Approximate values: calculated results with some random noise added.

Approximate HSE | a C_Si-S_Si pair in diamond cubic elemental silicon (#227) | binding energy for (C_Si-S_Si)⁰ formed from C_Si⁰ + S_Si⁰ (isolated defects minus complex) | about 1.13 eV
We consider an O_S-O_S pair in 2H-molybdenum(IV) sulfide, for which the approximate r²SCAN binding energy for (O_S-O_S)⁰ formed from O_S⁰ + O_S⁰ (isolated defects minus complex) is 0.12 eV.
For an As_Te-As_Te pair in zinc-blende cadmium(II) telluride (remark: a lower state of As_Te–As_Te(+1) may be missing; the host may rearrange around As_Te(+1)), we find the approximate HSE binding energy for (As_Te-As_Te)⁺ formed from As_Te⁰ + As_Te⁺ (isolated defects minus complex) to be 1.36 eV.
What does approximate HSE give for the binding energy for Fermi level at the host's own trapped hole's level (isolated defects minus complex) of a Sn_Ga-Hᵢ pair in monoclinic gallia? -0.56 eV.
The approximate PBE0 data give the binding energy for (Be_Al-V_N)²⁺ formed from Be_Al⁰ + V_N²⁺ (isolated defects minus complex) for Be on Al's site next to a vacancy of N in wurtzite AlN (P63mc) as about 3.0 eV.
